Machine-learning estimates, not calculations

Pd(100)/VRh3(110) interface by estimated r2SCAN+rVV10 => work of separation (WoS) 4.9 J/m²
In(110)/LiO(10-12) interface by estimated r2SCAN+rVV10 (remark: this method failed a lab check: work of separation) => work of separation (WoS) 1 J/m²
Ta3B2(100)/TiSe(10-10) interface by estimated r2SCAN+rVV10 => work of separation (WoS) 2.3 J/m²
ZnAl2O4(100)/InS(100) interface by estimated r2SCAN+rVV10 => work of separation (WoS) 0.9 J/m²